Crystal & Method & Remark & ΔE$_{f}$ [eV/atom] \\
\hline
a-La$_{26.7}$Mg$_{9.9}$Si$_{4.5}$O$_{58.9}$ & ML-r²SCAN+rVV10 & a learned potential made the glass & -3.5 \\
MoFeP metallic glass (atomic ratio Mo:Fe:P = 54:42:4) & ML-r2SCAN & a learned potential made the glass & 0.2 \\
a-Ta$_{24.47}$Al$_{4.83}$Sc$_{0.91}$O$_{69.79}$ & ML-r²SCAN+rVV10 & a learned potential made the glass & -3.1 \\
a-SiCOH (atomic ratio Si:C:O:H = 6:74:5:15, 2.670 g/cm3) & ML-r²SCAN+rVV10 & a learned potential made the glass & 0.3 \\
TaCoB metallic glass (atomic ratio Ta:Co:B = 47:28:25) & ML-r2SCAN & a learned potential made the glass & -0.2 \\
amorphous Al70Si20Ta10 oxide & ML-r²SCAN+rVV10 & a learned potential made the glass & -3.1 \\
a-SiCOH (atomic ratio Si:C:O:H = 16:31:9:44, 2.289 g/cm3) & ML-r²SCAN+rVV10 & a learned potential made the glass & -0.4 \\
a-CaCNH (atomic ratio Ca:C:N:H = 60:12:19:9, 1.886 g/cm3) & ML-r²SCAN+rVV10 & a learned potential made the glass & -0.5 \\